formula	symmetry	system	method	remark	result
Imm2 Cu2SnTe3(010) on P6322 BaAl2O4(10-10), fit 2	-	-	ML-r2SCAN+rVV10	this method failed a lab check	ideal work of separation (W_sep) 0.69 J/m^2
K2CaCd2O4	C2/m, #12	-	ML-HSE	-	estimated bandgap energy 2.61 eV
C7H4Ag2O6S	P-1, #2	-	ML-HSE	-	estimated bandgap energy 3.56 eV
Ca2ZnN2	I4/mmm	-	ML-r²SCAN	-	low-frequency dielectric constant 14.1
KRbMo6O16	P-3m1, #164	-	ML-r2SCAN+U	-	effective mass of electrons 2.66 m_0
NaMn3(HPO4)2(PO4)	I-4, #82	-	ML-r2SCAN+U	without LO-TO splitting	ω_max(Γ) 2766 cm⁻¹
Cu3Ge	P6_3/mmc, #194	Cu/Ge site exchange, charge: 0	ML-r²SCAN	-	defect formation energy E_form of a closely spaced antisite pair 0.80 eV
trigonal SiO2(10-11) covered by orthorhombic BaTiO3(010), fit 2	-	-	ML-r2SCAN+rVV10 with HSE06 band edges	-	VBO (BaTiO3 − SiO2) 1.58 eV
Cu2GaAlSe2S2	C2, #5	H_{i}	ML-r2SCAN with HSE06 band edges	further charges may be stable	(1+/0) CTL above the VBM 1.01 eV
Mg in the Ir matrix (T = 700 K)	-	-	ML-r²SCAN	-	Gibbs energy of GB segregation -0.40 eV
R-3 CaPtF6(01-12) on P63mc CdS(10-10)	-	-	ML-r2SCAN+rVV10 with HSE06 band edges	-	VBO (CaPtF6 − CdS) -2.44 eV
MgZrCoIr	F-43m, #216	-	ML-r2SCAN, quasi-harmonic to first order	-	mean linear thermal expansion coefficient at 300 K from r2SCAN 9.4 ×10⁻⁶ K⁻¹
GaAs/InAs0.9375Sb0.0625 on In0.75Al0.25As(001)	-	-	ML-HSE06+SOC	this method failed a lab check	CBO (InAs0.9375Sb0.0625 − GaAs) -0.30 eV
Nd2Mn2O7 (001)	Cmc2_1, #36	-	ML-r²SCAN	4f levels left out	IP 5.61 eV
CaTi3	Pm-3m	(111) surface	ML-r²SCAN	-	surface energy 0.89 J/m^2
Ga2O3(0001) (corundum type)/CoAl(110) interface	-	-	ML-r2SCAN+rVV10 with HSE06 band edges	-	Schottky barrier Φ_n 1.12 eV
CaRu2Al2B	P4/mmm	-	ML-r²SCAN	-	direction-averaged coefficient of linear thermal expansion (CLTE) at 300 K 8.3 ×10⁻⁶ K⁻¹
OsB2 in contact with Ge(100)	-	-	ML-r2SCAN with HSE06 band edges	this method failed a lab check	Schottky barrier Φ_n 0.55 eV
Ga2In	I4/mcm, #140	-	ML-r²SCAN	-	enthalpy of formation 0.14 eV atom⁻¹
a-Ge–Si–Te–S (17 at.% Ge, 17 at.% Si, 7 at.% Te and 59 at.% S)	-	-	ML-r2SCAN+rVV10	a learned potential made the glass	Young modulus 14.4 GPa
a-Ta-Si-Al-O-N (cation ratio Ta:Si:Al = 53:30:17, N/(N+O) = 0.2)	-	-	ML-r²SCAN	a learned potential made the glass	energy of formation per atom -2.52 eV atom⁻¹
film of Hf5Te4(100) on La2O2Se(01-11)	-	-	ML-r2SCAN+rVV10 with HSE06 band edges	this method failed a lab check	Schottky barrier Φ_n 0.82 eV
C12H10Cl2HgN2	P-1	-	ML-r2SCAN+rVV10	-	estimated bandgap energy 2.61 eV
Ag0.5K0.5NbO3/BaZrO3, strained to Sr0.5Pb0.5Hf0.75Sn0.25O3 (001)	-	-	an ML model of a dielectric-dependent hybrid+SOC	this method failed a lab check	CBO (BaZrO3 − K0.5Ag0.5NbO3) 1.98 eV